Calculated results with some random noise added

{"compound": "TaN", "system": "Zn_Ta with a neighbouring V_Ta, WC-type", "method": "approximate r2SCAN", "diffusion barrier (within the (0 0 1) plane) [eV]": 3.05}
{"compound": "Al2O3", "space_group": "C2/m", "system": "interstitially diffusing Au [-1], θ-phase", "method": "approximate r2SCAN", "remark": "In r2SCAN a form with the displaced host atom further from the guest, or the host further rearranged, lies up to 0.5 eV below the lowest compact form", "migration barrier (along [0 1 0]) [eV]": 1.1}